Estimates, from a fitted model

# ML-estimated band-gap energy [electron-volts]; ML-estimated total thermal conductivity [W/(m K)]; ML-estimated temperature of fusion [kelvin]; ML-estimated bulk modulus [GPa]
SrSm2NiO5 = 2.45 2.37 2200 132
C0.8Ge0.2 = 3.61 441 2100 294
Bi2GdSe4H = 0.84 0.80 1100 44.7
La0.8Ho0.2InS3 = 1.63 0.83 1400 71
Ca2ZnO2Br2 = 4.49 2.43 1300 44.0
In32Se21Ir6 = 0.92 1.07 1200 58
As0.5P0.5F3 = 6.00 1.16 270 8.6
KAg5Te3 = 0.60 0.210 1000 36.1
Cs2Fe2Se5 = 0.92 1.43 1000 17.1
GaSb0.99Bi0.01 = 0.63 20.8 940 56
Sn0.8Si0.2H4 = 5.81 2.46 190 6.8
NdCO3 (space group Pnma) = 5.08 1.81 1600 97
Ag0.32As1.6O0.4S3 = 1.80 1.01 560 18.6
Ge0.88Sn0.12O2 = 4.38 18.5 1400 165
Sr4Zr7As6Se33 = 1.26 0.96 1200 30.4
Ga0.7In0.3Sb = 0.49 7.5 870 54
NaDy3TaI3O6 = 3.40 1.26 1600 47.3
I2O3Se2 = 2.09 1.49 500 17.0
PrPdSbO6 = 1.93 5.1 1700 134
Cd12.3Mn0.7Sb10 = 0.46 1.20 730 45.9
KYb(PTe3)2 = 0.70 0.75 930 22.0
Cs2CoSn3Se8 (space group P212121) = 1.48 0.51 940 18.6
DyTa2AsO5 = 1.23 2.32 2000 146
SbSe2NCl6 = 2.25 0.74 350 10.7
Yb1.4Ce0.6SO2 = 2.58 3.38 2200 110
RbAuCl3 = 1.70 0.79 670 17.1
EuHoCuO3 = 2.08 2.76 1800 104
Cs6AlSb2.3P0.7 = 1.03 0.412 860 16.2
GaAsS4 = 2.78 2.74 920 22.2
Ba0.94Sr0.06Ag2SnS4 = 1.77 0.56 1200 38.2
TeH6C2Br2 (space group C2/c) = 2.81 1.64 380 9.8
Y2Ni0.3Cd0.7MnO6 = 1.82 2.20 1900 179